Estimates for ideal, clean interfaces

## Fd-3m YNi2(100) on P63/mmc Ti3Al(0001)
ML-r2SCAN+rVV10 results
separation work: 3.78 J/m2

## TiRe(100)/ThSe(100) junction
ML-r2SCAN+rVV10 results
separation work: 2.96 J/m2

## P4/mbm RbAlF4(001) on Cmc21 Cs2Se3(010)
ML-r2SCAN+rVV10 results
separation work: 0.24 J/m2

## Al(111)/BaNiF6(11-20) junction
ML-r2SCAN+rVV10 results
remark: this method failed a lab check: work of separation
separation work: 2.71 J/m2

## Mo(100)/Pd3S(110) junction
ML-r2SCAN+rVV10 results
separation work: 4.36 J/m2

## Ir(001) on C-ended W2C(110) (ζ-Fe2N structure)
ML-r2SCAN+rVV10 results
remark: this method has passed no lab check, and failed one on pairs that react
ideal work of separation (W_sep): 4.47 J/m2

## CuTe(001)/SrTiO3(110) junction
ML-r2SCAN+rVV10 results
remark: this method failed a lab check: work of separation
separation work: 0.32 J/m2

## FeCo(110)/TiGa3(101) junction
ML-r2SCAN+rVV10 results
separation work: 3.83 J/m2

## body-centered cubic W(111)/Hf3Si2(111) junction
ML-r2SCAN+rVV10 results
separation work: 4.56 J/m2

## hexagonal Co(10-10)/CaAgAs(10-10) junction
ML-r2SCAN+rVV10 results
remark: this method failed a lab check: work of separation
separation work: 2.35 J/m2

## Al(111)/HfB12(100) junction
ML-r2SCAN+rVV10 results
separation work: 2.69 J/m2

## SrHg(111)/B13C2(0001) junction
ML-r2SCAN+rVV10 results
separation work: 2.64 J/m2

## Fm-3m Ac(100) on Pnma Ni2Si(100)
ML-r2SCAN+rVV10 results
separation work: 3.07 J/m2

## ZrH2(112)/ScS(100) junction
ML-r2SCAN+rVV10 results
separation work: 1.24 J/m2

## K2PtCl4(111)/LaAsTe(001) junction
ML-r2SCAN+rVV10 results
separation work: 0.61 J/m2

## V3Si(110)/NbB2(10-11) junction
ML-r2SCAN+rVV10 results
separation work: 4.3 J/m2

## Ca2SiO4(100)/FeP2(010) junction
ML-r2SCAN+rVV10 results
separation work: 0.78 J/m2

## Hf(0001) on PbF2(111) (fluorite structure)
ML-r2SCAN+rVV10 results
remark: this method failed a lab check: a work of adhesion's change between two substrates
ideal work of separation (W_sep): 2.48 J/m2

## Sr2SnS4(100)/NdAlO3(10-14) junction
ML-r2SCAN+rVV10 results
separation work: 0.66 J/m2

## Ni3Sn4(001)/Pt2Si(100) junction
ML-r2SCAN+rVV10 results
separation work: 2.61 J/m2

## monoclinic HfZrO4(001) [ferroelectric hafnia (100)]/MgTe2(100) junction
ML-r2SCAN+rVV10 results
separation work: 0.79 J/m2

## MgH2(100)/ZnSnO3(11-20) junction
ML-r2SCAN+rVV10 results
separation work: 2.51 J/m2

## NdSe(100)/Ni3Sn4(100) junction
ML-r2SCAN+rVV10 results
separation work: 2.01 J/m2

## Ni3S2(10-11)/Si3Ge(210) [diamond structure (310)] junction
ML-r2SCAN+rVV10 results
remark: this method failed a lab check: work of separation
separation work: 1.46 J/m2